Ru(0001) [P6_3/mmc]/ThSiO4(110) [I4_1/amd] interface, coincidence cell 2
functional: ML-r2SCAN+rVV10 with HSE06 band edges
remark: this method failed a lab check
Schottky barrier height for electrons: 2.60 eV